Estimates, from a fitted model

For each compound: ML-estimated formation enthalpy [eV/atom]; ML-estimated incompressibility [GPa]; ML-estimated Debye θ [K]
BaSO3 (barium sulphite) -2.5 52 290
LaO6 -1.2 34.9 270
H2 Li3 O10 P2 Y3 -2.9 83 480
Ag2GeO3 (silver metagermanate) -1.0 79 230
Ho3 O7 P1 -3.6 155 430
F21 Nd2 Rh5 -2.5 52 290
Sn3 Ti1 -0.27 81 260
Cl6 Cs3 Rh1 (P-31c) -1.8 14.8 140
Cu1 S1 V1 -0.66 98 340
Al1 Fe2 -0.21 140 490
Ca4 Pd3 (C2/m) -0.62 49.0 240
Gd2Ag -0.22 47.6 170
Nb10 Rh1 -0.11 192 290
Zr0.95Re0.05Br3.23 -1.6 12.9 140
Fe5 Ga1 -0.08 145 410
As2 Cd2 O8 Zn1 -1.6 81 320
Ag3 In1 O3 -0.75 100 200
SiAuF7 -2.2 17.1 210
F6 Sn1 W1 -2.5 17.0 180
Ag1 S2 Tl3 -0.30 24.0 120
Ru2 Y1 -0.26 174 260
Lu10 O1 Se14 -2.1 68 220
Nb3 Ta4 -0.05 182 250
Cl1 Ga1 O1 -1.9 31.6 280
O6 S1 Ti2 -2.6 59 450
Dy3 O24 Y13 -3.9 147 460
B2 Ga1 Mn1 (Fm-3m) -0.25 172 600
Ca3 Nb2 O8 -3.2 105 470
Dy1 Os2 -0.28 224 270
Fe1 Ga2 O18 P4 Sr4 -2.8 85 430
Cs3Sb1.05Bi0.95Cl9 -1.6 15.3 150
Cs2NbCl6 -2.0 11.6 140